Estimated by a model fitted to DFT

compound	theory	remark	work of separation [J/m²]
Zr(0001)/ScNi$_2$(110)	ML-r2SCAN+rVV10	-	4.14
interface between Fe(110) and litharge-structured PbO(001)	ML-r2SCAN+rVV10	this method failed a lab check: a work of adhesion's change between two substrates	1.08